Estimated by a model fitted to DFT

compound, functional, remark, work of separation [J m-2]
hexagonal NiSb(10-10)/tetragonal WSi2(110), surrogate r2SCAN+rVV10, -, 1.7
AlN(10−10) (wurtzite structure) covered by TiAl(101), surrogate r2SCAN+rVV10, this method failed its lab check, 3
α-Ti3SiC2(0001)/4H-CdBr2(0001) [4H polytype], surrogate r2SCAN+rVV10, this method failed a lab check: work of separation, 1.9
tetragonal TiGa3(001)/cubic LaZn(100), surrogate r2SCAN+rVV10, -, 2.6
Fm-3m Au(100) on Pca21 PtGeSe(100), surrogate r2SCAN+rVV10, this method failed a lab check: work of separation, 1.7
wurtzite-derived Mg2PN3(100)/monoclinic Pb2O3(10-2), surrogate r2SCAN+rVV10, -, 1.4
cubic Sr3SnO(100)/trigonal CaMg2As2(0001), surrogate r2SCAN+rVV10, this method failed a lab check: work of separation, 1.1
P63/mmc K3Bi(10-10) on I-42d CuInS2(101), surrogate r2SCAN+rVV10, -, 0.7
HfSi(111) (FeB structure) covered by Sb(0001), surrogate r2SCAN+rVV10, "this method has passed no lab check, and failed one on pairs that react", 1.1
cubic Ar(100)/trigonal Sm2O2S(0001), surrogate r2SCAN+rVV10, -, 0.2
cubic InSb(110)/cubic TlBr(110), surrogate r2SCAN+rVV10, -, 0.3
I4/mcm Mo5Ge3(110) on Pnma CoB(110), surrogate r2SCAN+rVV10, -, 4.3
tetragonal Zr5Te4(100)/cubic MgAg(100), surrogate r2SCAN+rVV10, -, 0.9
cubic FeCo(110)/trigonal La2O2S(0001), surrogate r2SCAN+rVV10, this method failed a lab check: work of separation, 1.2
tetragonal CdSnAs2(100)/cubic CoCr2O4(100), surrogate r2SCAN+rVV10, -, 1.4
cubic BaO(100)/cubic ZnGa2O4(100), surrogate r2SCAN+rVV10, -, 1.1
fcc Pt(100)/B2 TbMg(111), surrogate r2SCAN+rVV10, -, 4.7
hexagonal YGa2(0001)/cubic LaPd3(110), surrogate r2SCAN+rVV10, -, 3.1
hexagonal WC(10-10)/orthorhombic Sr3Sn2O7(100), surrogate r2SCAN+rVV10, this method failed a lab check: work of separation, 0.7
rhombohedral MoB2(10-11)/cubic CaSe(100), surrogate r2SCAN+rVV10, this method failed a lab check: work of separation, 1.2
oP10-CrB4(101)/MoSi2-type TaNi2(110), surrogate r2SCAN+rVV10, -, 4.6
β-Mn-type Mo3Al2C(100)/tetragonal CuInSe2(110), surrogate r2SCAN+rVV10, this method failed a lab check: work of separation, 1.9
C40 NbGe2(10-10)/cubic SiGe(110), surrogate r2SCAN+rVV10, this method failed a lab check: work of separation, 2.2
tetragonal ZrAl3(001)/tetragonal Sn(100), surrogate r2SCAN+rVV10, -, 1.8